ML-r²SCAN gives AgAl2O2(PO4) (C2/c) a hole mass of 10 m_e.

ML-r²SCAN+rVV10 gives CsK2LiGd2Te6 (Imm2, no. 44) a hole mass of 0.9 m_e.

ML-r²SCAN+U gives Zn4Fe19O32 (Cm, no. 8) a hole mass of 4 m_e.

ML-r²SCAN predicts that Tl2CuCaF6 (I4/mmm) has a hole mass of 7 m_e.

ML-r²SCAN gives Ca2(HPO3)3·2H2O (P-1, no. 2) a hole mass of 14 m_e.

ML-r²SCAN gives TlY(CO3)2 (C2/c, no. 15) a hole mass of 4 m_e.

ML-r²SCAN gives Tl2Ca2O5 (Cmc21) a hole mass of 2.6 m_e.

ML-r²SCAN+rVV10 predicts that Na2InTiS4 (P2/m) has a hole mass of 2.9 m_e.